Compound, Method, Remark, Unrelaxed work of separation [J/m²]
LaW–a-HfO2 interface, ML-DFT (r2SCAN), a learned potential made the glass, 2.83
crystalline Zr3MoC4–a-ZrO2 interface, ML-DFT (r2SCAN), a learned potential made the glass, 2.07
crystalline MoTiTa2–a-ZrO2 interface, ML-DFT (r2SCAN), a learned potential made the glass, 3.74
largely disordered RuZr–a-Al2O3 interface, ML-DFT (r2SCAN), a learned potential made the glass, 3.84
largely disordered La3Ru–a-HfO2 interface, ML-DFT (r2SCAN), a learned potential made the glass, 3.50
largely disordered LaSr–a-SiO2 interface, ML-DFT (r2SCAN), a learned potential made the glass, 3.54
Cr3Ru on amorphous HfO2 with 2 O/nm² between them, ML-DFT (r2SCAN), a learned potential made the glass, 2.94
Os3Al–a-Al2O3 interface, ML-DFT (r2SCAN), a learned potential made the glass, 2.07
VAl–a-Al2O3 interface, ML-DFT (r2SCAN), a learned potential made the glass, 1.53
"crystalline V3Ru–a-ZrO2 interface, interfacial oxygen 2 nm⁻²", ML-DFT (r2SCAN), a learned potential made the glass, 3.62
largely disordered SnTa–a-Al2O3 interface, ML-DFT (r2SCAN), a learned potential made the glass, 0.69
Be3Pt–a-HfO2 interface, ML-DFT (r2SCAN), a learned potential made the glass, 3.46
Nb3Mo–a-HfO2 interface, ML-DFT (r2SCAN), a learned potential made the glass, 3.03
"crystalline HfTiN2–a-ZrO2 interface, interfacial oxygen 4.5 nm⁻²", ML-DFT (r2SCAN), a learned potential made the glass, 5.26
Re3V–a-ZrO2 interface, ML-DFT (r2SCAN), a learned potential made the glass, 3.19
crystalline Re3Ti–a-ZrO2 interface, ML-DFT (r2SCAN), a learned potential made the glass, 3.48